Machine-learning estimates for possibly hypothetical materials

Nb2S3 (P21/m) was studied in ML-HSE06 hybrid DFT, where its predicted energy band gap equals 0.00 eV.
C10H7BiTe (P-1) was studied in ML-HSE06 hybrid DFT, where its predicted energy band gap equals 2.52 eV.
SAl2 (I4/mmm) was studied in ML-HSE06 hybrid DFT, where its predicted energy band gap equals 0.00 eV.
Within ML-HSE06 hybrid DFT, IrSnAsS (I212121) is found to have a predicted energy band gap of 0.58 eV.
Cu16ZnGa6SnB8S32 (P-4) was studied in ML-HSE06 hybrid DFT, where its predicted energy band gap equals 1.91 eV.
Within ML-HSE06 hybrid DFT, Hf2CuSn3Se5 (Immm) is found to have a predicted energy band gap of 0.00 eV.
Mg2Zn2CdHg4S9 (I-4) was studied in ML-HSE06 hybrid DFT, where its predicted energy band gap equals 1.97 eV.
Within ML-DD-r2SCANH with spin-orbit coupling, BiMgS2Br (C2/m) is found to have a predicted energy band gap of 3.01 eV.
Y6Si3Sb2TeO12 (Pbcm) was studied in ML-HSE06 hybrid DFT, where its predicted energy band gap equals 1.41 eV.
Within ML-HSE06 hybrid DFT, Sr2AlSbO6 (I4/m) is found to have a predicted energy band gap of 4.23 eV.
C11H11NO3S2 (P-1) was studied in ML-HSE06 hybrid DFT, where its predicted energy band gap equals 3.25 eV.
Within ML-HSE06 hybrid DFT, K8Ba4Y4Se11SI3Br (Pm) is found to have a predicted energy band gap of 2.92 eV.